Surrogate-model predictions

[surrogate HSE06] monoclinic ZrO2, nearest-neighbour pair of Co at an interstitial site and substitutional W on the Zr site: binding energy (positive if they attract) (Fermi level at the host's own trapped hole's level) = -0.88 eV